# Estimates from a network trained on simulations (not first-principles results)

crystal & symmetry & system & theory & remark & result \\
\hline
CaTe2O5 & P21/c & F on O's site & ML-r²SCAN with HSE06 band edges & further charges may be stable & (0/−1) defect level above the top of the valence band 3.18 eV \\
PbNaBr$_{2}$Cl & C2/c, #15 & - & ML-HSE06 hybrid DFT & - & estimated bandgap 4.04 eV \\
GeSb$_{3}$Se$_{6}$ & R3, #146 & neutral V$_{Ge}$, germanium-rich environment & ML-r2SCAN meta-GGA & - & E$_{f}$ 0.68 eV \\
CdAl4As4Se & R3m & Li on Cd's site, in the growth that favours it most & ML-r²SCAN+rVV10 with HSE06 band edges & further charges may be stable & defect formation enthalpy with the Fermi energy at midgap 0.18 eV \\
NbHfSb & Pnma, #62 & - & ML-r²SCAN+rVV10 & - & ΔE$_{f}$ -0.50 eV atom⁻¹ \\
Al$_{4}$MoC$_{3}$ & P$\bar{1}$, #2 & (10$\bar{2}$)-oriented surface & ML-r2SCAN meta-GGA & - & γ$_{surf}$ 1.53 J/m^2 \\
Pb(111) bonded to pseudobrookite-structured Ta$_{3}$N$_{5}$(110) & - & - & ML-r²SCAN+rVV10 with HSE06 band edges & - & Schottky barrier to the conduction band 0.28 eV \\
Ra2TeO4 & P1 & - & ML-r2SCAN meta-GGA & - & G-modulus 16.4 GPa \\